Estimated by a model fitted to DFT

orthorhombic disilicon dinitride oxide, manganese diffusing interstitially, q=+2
functional: estimated DFT-r2SCAN
migration barrier: 0.5 eV

zincblende gallium arsenide, hafnium diffusing interstitially, q=0
functional: estimated DFT-r2SCAN
migration barrier: 1.76 eV

anatase titanium dioxide, hydrogen diffusing interstitially, q=-1
functional: surrogate DFT-r2SCAN
migration barrier: 0.76 eV

bulk 2H-tungsten diselenide, chromium diffusing interstitially, q=0
functional: ML-estimated DFT-r2SCAN
migration barrier: 0.98 eV